Estimates from a network trained on simulations for known or invented materials:

Within ML-r2SCAN, BaZr15HgPoO34 (P-3, No. 147) is found to have an electron effective mass of 3.2 m₀.
P-6m2 WN(10-12) on P42/mnm MgF2(101) was studied in ML-r2SCAN+rVV10 with HSE06 band edges (remark: this method failed a lab check), where its electron barrier height equals 2.90 eV.
A (0001) slab of Ca3V2Ge3 (P63/mcm, No. 193) was studied in an ML model of the study of adsorption in HSE06+D4 (starting from r2SCAN's structures), where its E_ads of OH (HSE06+D4) equals -2.45 eV.
Se solute in Mo at 400 K was studied in ML-r2SCAN, where its free energy change per solute atom on segregation from the bulk to grain boundaries equals -1.53 eV.
Within ML-PBEsol, Co3Au (P63/mmc, No. 194) is found to have an enthalpy of formation of 0.13 eV/atom.
Within ML-r2SCAN, MnNiRuSi (F-43m, No. 216) is found to have a shear modulus of 89 GPa.
The neutral point defect V_O in LuScAl2O6 (Pmn21, No. 31) (O-rich) was studied in ML-r2SCAN, where its E_f equals 7.05 eV.
TiS3 monolayer in contact with NiSi2(111) was studied in ML-r2SCAN+rVV10, where its unrelaxed interfacial cleavage energy equals 0.62 J/m2.
NaBaAlWO6 (P4/nmm, No. 129) was studied in ML-HSE06, where its electronic part of the relative permittivity (εel) equals 4.10.
Within ML-r2SCAN+rVV10, GaSe monolayer in contact with Ta2Se is found to have an unrelaxed interfacial cleavage energy of 0.28 J/m2.
Within ML-r2SCAN, amorphous Ge0.44Se0.32Si0.24 (remark: a learned potential made the glass) is found to have a dielectric constant κ (static) of 15.5.
Within ML-r2SCAN+D3, amorphous S0.36Ge0.35Si0.17Te0.08Ga0.04 (remark: a learned potential made the glass) is found to have an energy of formation (E_form) of -0.19 eV/atom.
Within ML-r2SCAN, (Sc,Lu)Ox-inserted amorphous SiO2/HfO2 (inserted cations: 75% Sc, 25% Lu) (remark: a learned potential made the glass; this method failed a lab check; the HfO2 is largely crystalline) is found to have a threshold voltage shift of -0.145 V.
Li on Mg's site in MgSeO4 (Pnma) was studied in ML-DD-RSH-CAM (remark: further charges may be stable), where its (0/−) acceptor level above the valence band equals 2.82 eV.
monolayer ZrNCl on TaS2 was studied in ML-r2SCAN+rVV10 with HSE06 band edges (remark: this method failed a lab check), where its electron barrier height equals 1.51 eV.
Within ML-r2SCAN, a Pt3Sn/O-terminated diamond(111) stack is found to have an interface energy per unit area of -1.09 J/m2.
Sc2GeS5 (Pmm2, No. 25) was studied in ML-r2SCAN+rVV10, where its hole effective mass equals 0.88 m₀.
Within ML-r2SCAN+rVV10, a dilute Ni dopant in C (P63/mmc, No. 194) is found to have a solution energy relative to the elemental solute of 5.54 eV.
A (01-15) slab of Mn5Co4Ni4Pt5 (R3m, No. 160) was studied in ML-r2SCAN, where its specific surface energy equals 2.01 J/m2.
The point defect Ge_S in Si2SeS3 (Cm, No. 8) was studied in ML-r2SCAN+rVV10 with HSE06 band edges (remark: further charges may be stable), where its (0/−) acceptor level above the valence band equals 2.56 eV.
Within ML-HSE06 with spin-orbit coupling where it matters, over all directions, CsTlHg2Se4 (I222, No. 23) (carriers: electrons) is found to have an electron effective mass of 0.38 m₀.
Li3Sc3HfSe8 (R-3m, No. 166) was studied in ML-HSE06, where its estimated energy band gap equals 1.77 eV.
Within ML-r2SCAN, a (10-11) slab of Mo3N2 (R-3m, No. 166) is found to have an E_ads(H) from r2SCAN of -1.16 eV.
La6TcO12 (R-3, No. 148) was studied in ML-r2SCAN, where its estimated energy band gap equals 0.42 eV.
Within ML-r2SCAN+rVV10 with HSE06 band edges, TiS3 monolayer in contact with NbSe2 (remark: this method failed a lab check) is found to have an electron barrier height of 0.85 eV.
Within ML-HSE06 with spin–orbit coupling, the junction between GaN and CdxZn1−xO (x = 0.25), coherently strained to (0001)-oriented ZnO (remark: this method failed a lab check) is found to have a valence band offset of the first layer with respect to the second layer of -0.14 eV.
Within ML-HSE06, Ba6HfZr2O12 (P63/m) is found to have an electronic part of the relative permittivity (εel) of 3.70.
Within ML-r2SCAN, a (111) slab of Tl2Sr3O6 (Pbam, No. 55) is found to have an ionization potential (IP) of 4.45 eV.
SnAg6Ni8 (R-3, No. 148) was studied in ML-r2SCAN, where its plasma frequency ωp equals 4.22 eV.
Within ML-r2SCAN, the (021) surface of Sr4AlO (Cmcm) is found to have a vacuum work function of 2.62 eV.
Within ML-r2SCAN+rVV10, V(110) on Ca-ended CaTiO3(010) (orthorhombic perovskite structure) (remark: this method failed a lab check) is found to have a reversible work per unit area to separate the interface into two free surfaces of 1.78 J/m2.
The Li–Cu antisite pair in LiCuF5 (I-42d, No. 122) (charge: 0) was studied in ML-r2SCAN, where its antisite pair formation energy (nearby sites) equals 1.55 eV.